{"formula": "Pd3Rh4Ce", "sg": "P-3m1", "xc": "ML-r2SCAN meta-GGA", "formation energy from the elements [eV per atom]": -0.30}